Machine-learning estimates, not calculations

Sb₂Se₃(101)/MgO(100) / estimated r2SCAN+rVV10 / work of separation 0.29 J/m²
ScSi(111)/hexagonal Co(0001) / estimated r2SCAN+rVV10 / work of separation 3.39 J/m²